Approximate values from a learned model for materials that may not exist (not simulated directly)

Ba2AlInO5 (#74) by ML-r²SCAN+U => bulk elastic modulus 114 GPa
Al15.2Si12.5Zn7.4La3.9O61 glass by ML-r²SCAN+rVV10 (remark: a learned potential made the glass) => mass density 3.59 g/cc